Surrogate-model predictions

Calculations on NpNb3(PO4)6 (space group R3) with ML-HSE06 yield a refractive index (RI) of 1.80.

Calculations on C$_{30}$H$_{24}$N$_{10}$O$_2$ (space group #2) with ML-r2SCAN, of the electrons alone, at long wavelengths yield a refractive index (RI) of 1.78.

With ML-r²SCAN, we obtain for Ni10Si3O14F4 (space group Pnnm) a refractive index (RI) of 1.93.

With ML-r2SCAN+U and HSE06, we obtain for FO$_5$Sb$_3$Zn (space group #9) a refractive index (RI) of 1.99.

Calculations on BeNPZr (space group #9) with ML-r²SCAN yield a refractive index (RI) of 3.19.

Calculations on MgZn2O3 (space group Cc) with ML-HSE06 yield a refractive index (RI) of 1.84.

Calculations on BrClH$_6$Na$_8$O$_6$ (space group #2) with ML-HSE06 yield a refractive index (RI) of 1.492.

Calculations on C$_3$NaO$_3$ (space group #5) with ML-HSE06 yield a refractive index (RI) of 1.76.

With ML-HSE06, we obtain for Cl$_{20}$I$_{10}$K$_4$Pd$_5$Rb$_6$ (space group #139) a refractive index (RI) of 2.19.

With ML-HSE06, we obtain for KMgV2Si6O17 (space group C2/c) a refractive index (RI) of 1.70.

Calculations on F$_6$PdRu (space group #2) with ML-HSE06 yield a refractive index (RI) of 1.81.

Calculations on SrZr5SiO13 (space group P-1) with ML-r²SCAN yield a refractive index (RI) of 2.03.

With ML-r2SCAN and r2SCAN+rVV10, we obtain for kesterite Cu$_2$GeTe$_4$Zn a refractive index (RI) of 3.95.

Calculations on B$_2$O$_6$ZnZr (space group #148) with ML-r²SCAN yield a refractive index (RI) of 1.93.

Calculations on ZrSeO (space group P3m1) with ML-r2SCAN and r2SCAN+rVV10 yield a refractive index (RI) of 2.84.

Calculations on GeO$_8$Zr$_3$ (space group #121) with ML-r2SCANh, of the electrons alone, at long wavelengths yield a refractive index (RI) of 2.13.

With ML-HSE06, we obtain for EuSbO4 (space group I41md) a refractive index (RI) of 1.99.

With ML-HSE06, we obtain for O$_5$TeTi$_2$ (space group #15) a refractive index (RI) of 2.33.

With ML-r2SCAN and r2SCAN+rVV10, we obtain for Ag$_2$In$_2$S$_3$Se (space group #5) a refractive index (RI) of 2.64.

Calculations on Hf$_3$O$_{32}$Si$_4$Sn$_9$ (space group #9) with ML-r²SCAN yield a refractive index (RI) of 1.94.

With ML-HSE06, we obtain for Ba$_3$CuNi$_8$O$_{18}$ (space group #8) a refractive index (RI) of 2.43.

With ML-r²SCAN, we obtain for Pt$_2$S$_3$Sr (space group #92) a refractive index (RI) of 2.82.

With ML-r2SCAN and r2SCAN+rVV10, we obtain for AsO$_2$Te (space group #1) a refractive index (RI) of 2.34.

Calculations on MgHgTeSe (space group R3m) with ML-HSE06 yield a refractive index (RI) of 2.71.

Calculations on O$_5$S$_2$Sn$_2$Y$_2$ (space group #139) with ML-HSE06 yield a refractive index (RI) of 2.13.

Calculations on I$_3$MgRb (space group #194) with ML-r²SCAN yield a refractive index (RI) of 1.86.

Calculations on Ag4HfS4 (space group I-42m) with ML-r2SCAN and r2SCAN+rVV10 yield a refractive index (RI) of 2.47.

With ML-r2SCAN, of the electrons alone, at long wavelengths, we obtain for Bi$_2$Na$_3$O$_6$ (space group #5) a refractive index (RI) of 2.09.

With ML-HSE06, we obtain for MgHg2S3 (space group Imm2) a refractive index (RI) of 2.43.

With ML-r2SCAN+U and PBEsol+U, we obtain for BaNa$_2$O$_2$ (space group #15) a refractive index (RI) of 1.89.

With ML-HSE06, we obtain for La$_6$O$_{12}$Te (space group #148) a refractive index (RI) of 1.96.

With ML-HSE06, we obtain for BaGa$_2$GeO$_6$ (space group #1) a refractive index (RI) of 1.75.